Machine-learning estimates, not calculations

estimated r²SCAN+rVV10 gives a film of WC-type MoP(10-10) on orthorhombic SrCaGe(001) (remark: this method failed a lab check: work of separation) a work of separation of 1.7 J/m².
estimated r²SCAN+rVV10 predicts that a film of cubic C(110) on rock-salt LiI(110) has a work of separation of 0.5 J/m².
estimated r²SCAN+rVV10 gives a film of hexagonal Pd2Ge(11-21) on fcc Pt(111) a work of separation of 3.5 J/m².
estimated r²SCAN+rVV10 gives a film of fcc Th(100) on cubic Cs2TeCl6(110) (remark: this method failed a lab check: work of separation) a work of separation of 2.4 J/m².
estimated r²SCAN+rVV10 predicts that a film of phase III KNO3(11-20) on tetragonal Ba2SnO4(001) has a work of separation of 0.4 J/m².
estimated r²SCAN+rVV10 predicts that a film of cubic NiMnSb(111) on hexagonal TaS2(0001) has a work of separation of 2 J/m².
estimated r²SCAN+rVV10 gives a film of monoclinic As2Te3(001) on orthorhombic YCuS2(101) a work of separation of 0.6 J/m².
estimated r²SCAN+rVV10 predicts that P63/mmc Ru(10-10) on P6222 NbGe2(10-11) has a work of separation of 4.1 J/m².
estimated r²SCAN+rVV10 gives a film of cubic LaNi2(111) on chalcopyrite-type CuPN2(100) (remark: this method failed a lab check: work of separation) a work of separation of 4 J/m².
estimated r²SCAN+rVV10 gives a film of cubic YMg(100) on cubic ScPd3(110) a work of separation of 4.1 J/m².
estimated r²SCAN+rVV10 gives a film of cubic ScAl3(100) on cubic La(100) a work of separation of 2.4 J/m².
estimated r²SCAN+rVV10 gives a film of trigonal ZrTe2(0001) on B2 HoRh(111) a work of separation of 1.6 J/m².